Estimates, from a fitted model

# ML-estimated transverse sound velocity [km/s]; ML-estimated ΔH_f [eV/atom]; ML-estimated modulus of rigidity [gigapascals]; ML-estimated total thermal conductivity [W/(m K)]; ML-estimated Debye temperature Θ_D [K]
Ag2S0.85Se0.15 1.20 -0.12 11.8 0.271 150
Ti10Ge3C7 5.2 -0.9 138 37.1 745
Rb2Yb2Ag6S7 1.71 -1.0 16.5 0.60 181
Ti2RhN 3.77 -1.2 101 19.7 476
SrPdBi 1.72 -0.8 23.7 13.7 181
Zr1.12Ir0.98Sb0.864Si0.036 2.52 -1.0 71 6.8 286
BaCu0.69In1.31P2 2.58 -0.70 34.8 2.39 293
Au0.25Pt0.75 1.68 0.04 61 53 224
Zr0.87Ge0.13O2 3.70 -3.6 80 3.71 556
CaPtSb 2.08 -1.0 36.2 20.6 243
CrSnAs3 2.38 -0.17 38.1 3.91 254
Sr2CaSb2 2.14 -1.1 18.6 1.67 206
VNi 3.25 -0.13 83 36.9 448
ScAgTe2 1.77 -0.9 20.5 1.00 184
DyNiN 2.88 -1.2 73 16.0 349
AgS3F19 1.26 -1.8 4.58 1.07 169
Ba0.92Ni4Sn2.6Sb9.4 2.37 -0.31 41.7 12.5 253
CaRh2C 2.83 -0.36 57 19.2 341
Ca2Co 2.11 -0.01 10.9 15.1 215
Zr1.12Ir0.9016I0.0784Sb0.9 2.46 -1.0 65 5.2 273
V4CO12 3.05 -2.2 29.3 2.28 420
Ca0.3Al0.7 3.97 -0.31 39.2 51 455
Mn2AlC 4.16 -0.20 93 17.1 589
Pr0.95Tb0.05 (Im-3m) 1.54 -0.05 14.9 8.4 152